Sr3AlAs3 (strontium aluminum arsenide) in Pnma, point defect O_{As}, growth conditions giving the lowest defect formation energy; ML-r2SCAN with HSE06 band edges (remark: further charges may be stable); formation energy in the +1 charge state with the Fermi level at the valence band maximum: 0.37 eV
Cu2InAlSe4 (copper indium aluminum selenide) in I-42m, point defect Si_{In}, growth conditions giving the lowest defect formation energy; ML-r2SCAN with HSE06 band edges (remark: further charges may be stable); formation energy in the +1 charge state with the Fermi level at the valence band maximum: -0.07 eV